{"compound": "I-42m Cu2CdGeSe4(001) on Cmcm Sr3Sn2O7(100)", "method": "ML-r2SCAN+rVV10 with HSE06 band edges", "valence band step from the substrate to the film [eV]": 1.70}
{"compound": "R-3m RbDyO2 (10-11)/F-43m ZrCoBi (100) heterointerface, fit 3", "method": "ML-r2SCAN+rVV10 with HSE06 band edges", "remark": "4f levels left out", "valence band step from the substrate to the film [eV]": -3.22}
{"compound": "R-3m NaTmS2 (10-14)/Pmn21 AgCd2GaS4 (100) heterointerface", "method": "ML-r2SCAN+rVV10 with HSE06 band edges", "remark": "4f levels left out", "valence band step from the substrate to the film [eV]": -0.35}
{"compound": "I4/mmm Ba2ZrS4 (001)/P-4m2 AlGaAs2 (100) [zincblende (110)] heterointerface, fit 3", "method": "ML-r2SCAN+rVV10 with HSE06 band edges", "valence band step from the substrate to the film [eV]": -1.41}
{"compound": "F-43m CdS (110)/Fm-3m MgSe (100) heterointerface", "method": "ML-r2SCAN+rVV10 with HSE06 band edges", "valence band step from the substrate to the film [eV]": -0.50}
{"compound": "Pnma Ca2Sn (100)/I-42d ZnGeP2 (100) heterointerface", "method": "ML-r2SCAN+rVV10 with HSE06 band edges", "valence band step from the substrate to the film [eV]": 0.77}
{"compound": "P63mc BeO (10-10)/Fm-3m NaF (100) heterointerface", "method": "ML-r2SCAN+rVV10 with HSE06 band edges", "valence band step from the substrate to the film [eV]": 2.17}
{"compound": "Fm-3m SnTe (110)/Pnnm FeAs2 (010) heterointerface", "method": "ML-r2SCAN+rVV10 with HSE06 band edges", "valence band step from the substrate to the film [eV]": 1.02}
{"compound": "Fm-3m SnTe (100)/P21/m HfSe3 (001) heterointerface", "method": "ML-r2SCAN+rVV10 with HSE06 band edges", "valence band step from the substrate to the film [eV]": 0.90}
{"compound": "Fd-3m ZnGa2O4 (110)/P42/nmc HfO2 (100) heterointerface", "method": "ML-r2SCAN+rVV10 with HSE06 band edges", "valence band step from the substrate to the film [eV]": -0.24}
{"compound": "R-3m CsICl2(01-12) on I-42d CuAlTe2(103)", "method": "ML-r2SCAN+rVV10 with HSE06 band edges", "valence band step from the substrate to the film [eV]": -1.41}
{"compound": "Fm-3m CdF2(110) on P42/mnm TiO2(101)", "method": "ML-r2SCAN+rVV10 with HSE06 band edges", "valence band step from the substrate to the film [eV]": -2.85}
{"compound": "P-3m1 ZrS2 (0001)/Cc Cu2GeS3 (010) heterointerface", "method": "ML-r2SCAN+rVV10 with HSE06 band edges", "valence band step from the substrate to the film [eV]": -0.85}
{"compound": "6H SiC (10-10)/Immm Na2PtO2 (001) heterointerface", "method": "ML-r2SCAN+rVV10 with HSE06 band edges", "valence band step from the substrate to the film [eV]": 0.43}
{"compound": "R3m InSe (0001)/R3m GeTe (11-20) heterointerface", "method": "ML-r2SCAN+rVV10 with HSE06 band edges", "valence band step from the substrate to the film [eV]": -0.87}
{"compound": "Pmc21 AlInN2 (010) [wurtzite (10-10)]/P3121 GeO2 (10-11) heterointerface", "method": "ML-r2SCAN+rVV10 with HSE06 band edges", "valence band step from the substrate to the film [eV]": 2.50}
{"compound": "Fm-3m CaS(100) on R-3 ScCl3(0001)", "method": "ML-r2SCAN+rVV10 with HSE06 band edges", "valence band step from the substrate to the film [eV]": 3.61}
{"compound": "F-43m InP (110)/P-4m2 InGaP2 (100) [zincblende (110)] heterointerface", "method": "ML-r2SCAN+rVV10 with HSE06 band edges", "valence band step from the substrate to the film [eV]": -0.12}
{"compound": "I-42d ZnSiAs2 (110)/P63mc InN (10-10) heterointerface", "method": "ML-r2SCAN+rVV10 with HSE06 band edges", "valence band step from the substrate to the film [eV]": 0.91}
{"compound": "I-42m Cu2CdGeTe4 (001)/Pnma CaSc2O4 (100) heterointerface", "method": "ML-r2SCAN+rVV10 with HSE06 band edges", "valence band step from the substrate to the film [eV]": 1.92}
{"compound": "P42/mnm MgF2 (100)/P-3m1 BaMg2Sb2 (0001) heterointerface", "method": "ML-r2SCAN+rVV10 with HSE06 band edges", "valence band step from the substrate to the film [eV]": -6.87}
{"compound": "P-3m1 Ba5Ta4O15 (0001)/R-3 BaSnF6 (10-10) heterointerface", "method": "ML-r2SCAN+rVV10 with HSE06 band edges", "valence band step from the substrate to the film [eV]": 4.76}
{"compound": "Ia-3 Lu2O3(110) on P4/nmm BiOF(001)", "method": "ML-r2SCAN+rVV10 with HSE06 band edges", "valence band step from the substrate to the film [eV]": 0.82}
{"compound": "Pnma GeS(001) on Fm-3m Li2S(110)", "method": "ML-r2SCAN+rVV10 with HSE06 band edges", "valence band step from the substrate to the film [eV]": 1.28}
{"compound": "F-43m ZnSe (110)/Pnnm RuSb2 (010) heterointerface", "method": "ML-r2SCAN+rVV10 with HSE06 band edges", "valence band step from the substrate to the film [eV]": -0.69}
{"compound": "Fm-3m BaO (100)/Pmc21 ScAlN2 (110) [wurtzite (10-10)] heterointerface", "method": "ML-r2SCAN+rVV10 with HSE06 band edges", "valence band step from the substrate to the film [eV]": -0.87}
{"compound": "P-62m SrP(10-10) on Pnma LaYO3(100)", "method": "ML-r2SCAN+rVV10 with HSE06 band edges", "valence band step from the substrate to the film [eV]": 3.16}
{"compound": "R-3m RbSmS2(0001) on R-3m Bi2Te3(0001)", "method": "ML-r2SCAN+rVV10 with HSE06 band edges", "remark": "4f levels left out", "valence band step from the substrate to the film [eV]": 0.83}
{"compound": "R-3m MgB9N (0001)/R-3 Ba2BiSbO6 (11-20) heterointerface", "method": "ML-r2SCAN+rVV10 with HSE06 band edges", "valence band step from the substrate to the film [eV]": 0.75}
{"compound": "F-43m BP (100)/P41212 TeO2 (100) heterointerface", "method": "ML-r2SCAN+rVV10 with HSE06 band edges", "valence band step from the substrate to the film [eV]": 1.75}
{"compound": "P2/c NiWO4(010) on P-4m2 InGaP2(100) [zincblende (110)]", "method": "ML-r2SCAN+rVV10 with HSE06 band edges", "valence band step from the substrate to the film [eV]": -2.25}
{"compound": "R3m InSe (0001)/P4/ncc Sr3SiO5 (101) heterointerface", "method": "ML-r2SCAN+rVV10 with HSE06 band edges", "valence band step from the substrate to the film [eV]": 0.71}